Output of a DFT surrogate

Calculations on a neutral Ge vacancy in IrNi7Ge8 (P-1) (Ge-rich) with ML-r²SCAN yield a ΔM_tot of -0.01 Bohr magnetons.
Calculations on a neutral oxygen monovacancy (VO) in KLiCe2O5 (I4/mcm) (O-rich limit) with ML-r²SCAN yield a ΔM_tot of 0.57 Bohr magnetons.
Calculations on a neutral Ga vacancy in Ga2O3 (Ia-3) (Ga-rich) with ML-r²SCAN yield a ΔM_tot of 1.00 Bohr magnetons.
With ML-r²SCAN, we obtain for a neutral yttrium monovacancy (VY) in Dy3YO6 (R-3) (Y-rich limit) (remark: 4f moments left out) a ΔM_tot of 1.03 Bohr magnetons.
With ML-r²SCAN, we obtain for a neutral silver monovacancy (VAg) in Ti2Ag3C (P-3m1) (Ag-rich limit) a ΔM_tot of 0.00 Bohr magnetons.
With ML-r²SCAN, we obtain for a neutral titanium monovacancy (VTi) in Ti2Rh3Si2 (Pbam) (Ti-rich limit) a ΔM_tot of 0.01 Bohr magnetons.
Calculations on a neutral selenium monovacancy (VSe) in strontium selenide (SrSe) (Fm-3m) (Se-rich limit) with ML-r2SCAN+rVV10 yield a ΔM_tot of -0.01 Bohr magnetons.
Calculations on a neutral indium monovacancy (VIn) in Sr2In2O5 (Ima2) (In-rich limit) with ML-r²SCAN yield a ΔM_tot of 1.02 Bohr magnetons.